Estimates, from a fitted model

Columns: ML-estimated formation energy [eV/atom]; ML-estimated Debye temperature Θ_D [K]
Fm-3m Ni₂MnSn₀.₉₄Bi₀.₀₆ = -0.30, 269
Na₂K₄TeSe₂ = -1.27, 203
V₀.₉Nb₀.₁S₁.₀₄₃ = -1.14, 458
P6₃/mcm Sr₅Pb₃ = -0.60, 167
SrMg(CO3)2 = -2.43, 492
Ti₄.₅Ni₈.₅ = -0.37, 433
Co₀.₇₉Zn₀.₂₁O = -1.37, 470
Ca₃MoO₆ = -2.94, 505